Every entry in this file is a machine-learned estimate of what the listed functional would return, not a calculated or measured result. Some random noise has been added.

Surrogate HSE06 | substitutional Ba on the Si site paired with a single Re atom replacing Ge at nearest-neighbour distance in SiGe, ordered as zinc blende (the real alloy is random) | binding energy (cost of moving the two defects far apart, all species neutral) | 1.66 eV
The surrogate r2SCAN functional places the interfacial work of separation (both surfaces relaxed, impurity retained by the one that binds it more strongly) for Rh(111) on CaCO3(10-14) (calcite structure) with 6.2e14 Si atoms per square centimetre between them (remark: not checked against measurements) at about 0.0 J/m².
Within the surrogate r2SCAN approximation, the segregation energy (minimum dopant energy over interface sites minus its energy within the semiconductor) for one Sc atom in an interstitial position at the plane of contact between amorphous Zr0.9Al0.1O1.95 and Si(001) (remark: an idealized interface; a learned potential made the glass) takes the value -3.06 eV.
Method: surrogate HSE06; property: incremental interstitial binding energy; structure: Ge containing the Ag interstitial attached to a dopant-vacancy complex of composition Ga4V (remark: all defects neutral); value: about 3.0 eV.
Note on the nearest-neighbour pair of Cr substituting for Ge and O occupying one Si site in SiGe (F-43m): pairing energy (isolated neutral defects minus neutral pair, positive if bound) with surrogate HSE06 is about 1.92 eV.
The surrogate HSE06 number for the neutral-pair binding energy (positive when the pair is more stable than its separate neutral parts) of the Li_i defect paired with an extra Fe atom between lattice sites at nearest-neighbour distance in Ge (Fd-3m) is about 1.1 eV.
Based on surrogate HSE06, the neutral binding energy (referenced to the two isolated neutral defects, positive if pairing is favoured) for Ge (Fd-3m) with Cd substituting for Ge sitting right next to a single F interstitial is estimated at 1.05 eV.
In the case of the Ti_i defect directly beside the Pd interstitial in GaP (F-43m), the pairing energy (isolated neutral defects minus neutral pair, positive if bound) from surrogate HSE06 is 1.4 eV.
For the Ru_i defect in the first coordination shell of Ti substituting for Al in α-Al2O3, the surrogate HSE06 pairing energy (isolated neutral defects minus neutral pair, positive if bound) is 0.7 eV.
